ZnPt2CaSr [Imm2] was studied in ML-r2SCAN meta-GGA, where its modulus of elasticity in shear equals 34.0 GPa. Ir5MnCo4 [I-4m2] was studied in ML-r2SCAN meta-GGA, where its modulus of elasticity in shear equals 133 GPa. Sn2Sr3Se5 [C2/m] was studied in ML-r2SCAN+rVV10, where its modulus of elasticity in shear equals 27.9 GPa. Within ML-r2SCAN meta-GGA, Be4Mg3ON4 [R-3m] is found to have a modulus of elasticity in shear of 172 GPa. Pt3CuGd7Se7 [Cm] was studied in ML-DFT (PBEsol), where its modulus of elasticity in shear equals 31.6 GPa. Within ML-DFT (PBEsol), Mg13Th12Ba5Si10 [P6/mmm] is found to have a modulus of elasticity in shear of 27.7 GPa. Within ML-r2SCAN meta-GGA, NaAcTe2 [P2_1/c] is found to have a modulus of elasticity in shear of 15.4 GPa. SnCa3Sr2I10 [Immm] was studied in ML-r2SCAN meta-GGA, where its modulus of elasticity in shear equals 7.1 GPa. Within ML-r2SCAN+rVV10, NH4W6S12·3NH3 [Pm] is found to have a modulus of elasticity in shear of 17.1 GPa. SnRu5Y2B2 [P4/mbm] was studied in ML-r2SCAN meta-GGA, where its modulus of elasticity in shear equals 94 GPa. Within ML-r2SCAN meta-GGA, GaNiTeSe [Pmm2] is found to have a modulus of elasticity in shear of 22.3 GPa. Within ML-r2SCAN+rVV10, Na2Fe2(PO4)2(SO4) [Cc] is found to have a modulus of elasticity in shear of 44.7 GPa. Within ML-r2SCAN meta-GGA, Ce4P3F [Cmmm] is found to have a modulus of elasticity in shear of 42.7 GPa. ZnCuPdSc [F-43m] was studied in ML-r2SCAN meta-GGA, where its modulus of elasticity in shear equals 30.4 GPa. Within ML-r2SCAN meta-GGA, Zn3Cu4Mn [R-3m] is found to have a modulus of elasticity in shear of 41.9 GPa. AlTe2As3Au3 [C2/m] was studied in ML-r2SCAN meta-GGA, where its modulus of elasticity in shear equals 18.6 GPa. Within ML-r2SCAN meta-GGA, Pt2Pd4Ni [Cmmm] is found to have a modulus of elasticity in shear of 73 GPa. Ti2HfC2 [Immm] was studied in ML-r2SCAN+rVV10, where its modulus of elasticity in shear equals 137 GPa. Within ML-r2SCAN meta-GGA, Zn4Mg3Ca3Ge4 [P4/nmm] is found to have a modulus of elasticity in shear of 40.8 GPa. Sn3Sb2Se3 [Pm-3m] was studied in ML-r2SCAN+rVV10, where its modulus of elasticity in shear equals 29.5 GPa. GdB3O6 [Aem2] was studied in ML-r2SCAN meta-GGA, where its modulus of elasticity in shear equals 83 GPa. AlRhMnTi [I-4m2] was studied in ML-r2SCAN meta-GGA, where its modulus of elasticity in shear equals 67 GPa. CrCoSi2 [P21] was studied in ML-r2SCAN meta-GGA, where its modulus of elasticity in shear equals 130 GPa. PtRe2W [Cmcm] was studied in ML-DFT (PBEsol), where its modulus of elasticity in shear equals 180 GPa.